Rb₂AgPtO₂ [Pnnm, no. 58] | ML-r²SCAN+rVV10 | electron effective mass along c: 9 m_e
YAlCSe [R-3m] | ML-DFT (r2SCAN) | electron effective mass along c: 2.5 m_e
Ca6Mn8CdSn14O50 [P-1] | ML-r²SCAN+U | electron effective mass along c: 2.2 m_e
NaCr₂AcO₈ [I4̄m2, no. 119] | ML-r²SCAN+U | electron effective mass along c: 1.6 m_e
BaP [Pbca, no. 61] | ML-r²SCAN+rVV10 | electron effective mass along c: 0.6 m_e
Ca7Hf4BeBi4O24 [R3] | ML-DFT (r2SCAN) | electron effective mass along c: 2.1 m_e
CsCdBr₃ (cesium cadmium bromide) [P4/mbm, no. 127] | ML-r²SCAN+rVV10 | electron effective mass along c: 0.3 m_e
NaAlVF6 [C2] | ML-r²SCAN+U | electron effective mass along c: 0.6 m_e
Eu2TiSiRu2O12 [P-1] | ML-DFT (r2SCAN) | electron effective mass along c: 15 m_e
KRbCd₂Rh₂F₁₂ [P2₁2₁2₁, no. 19] | ML-DFT (r2SCAN) | electron effective mass along c: 9 m_e
Na₃Sb (sodium antimonide) [P6₃/mmc, no. 194] | ML-r²SCAN+rVV10 | electron effective mass along c: 0.11 m_e
Na₂InRhH₆ [P3̄m1, no. 164] | ML-DFT (r2SCAN) | electron effective mass along c: 0.4 m_e
MgMnCl₄ [R3̄m, no. 166] | ML-r²SCAN+U+rVV10 | electron effective mass along c: 11 m_e
Co₄Ta₂O₉ [P3̄c1, no. 165] | ML-r²SCAN+U | electron effective mass along c: 14 m_e
HC(NH₂)₂SnCl₃ [Amm2, no. 38] | ML-DFT (r2SCAN) | electron effective mass along c: 0.4 m_e
KCuThF₇ [Pnna, no. 52] | ML-DFT (r2SCAN) | electron effective mass along c: 18 m_e